Estimates for ideal, clean interfaces

Formula & Method & W$_{sep}$ [J m⁻²] \\
\hline
WC(10$\bar{1}$0)/LuS(100) & ML-estimated r²SCAN+rVV10 & 3.2 \\
HfTe$_2$(0001)/Ta$_2$C(0001) & ML-estimated r²SCAN+rVV10 & 1.4 \\